## Y3Cu2Au (P4/mmm)
ML-r²SCAN results
luminous transmittance of a 10 nm thick film: 53 %

## HfCuAg (Cmmm)
ML-r²SCAN results
luminous transmittance of a 10 nm thick film: 22 %

## SrMnRhGe₂ (I-4m2)
ML-r²SCAN results
luminous transmittance of a 10 nm thick film: 29 %

## ZrNi₄Ru₃ (Pmma)
ML-r²SCAN results
luminous transmittance of a 10 nm thick film: 12 %